SrSe(100) (Fm-3m) with a Sn(100) (I4$_{1}$/amd) overlayer was studied in ML-r²SCAN+rVV10 (remark: this method failed a lab check), where its ideal work of separation (W$_{sep}$) equals 0.50 J m-2.

Pnnm PtGe2(010) on I4/mmm Bi2O2Se(112) was studied in ML-r²SCAN+rVV10 (remark: this method failed a lab check), where its ideal work of separation (W$_{sep}$) equals 1.07 J m-2.

Within ML-r²SCAN+rVV10, Lu$_{2}$Si$_{2}$O$_{7}$(010) (C2/m) with a RuGa$_{2}$(010) (Fddd) overlayer (remark: this method failed a lab check) is found to have an ideal work of separation (W$_{sep}$) of 1.19 J m-2.

Within ML-r²SCAN+rVV10, BaSnO$_{3}$(110) (Pm-3m) with a HfIr$_{3}$(110) (Pm-3m) overlayer, lattice match 3 (remark: this method failed a lab check) is found to have an ideal work of separation (W$_{sep}$) of 2.70 J m-2.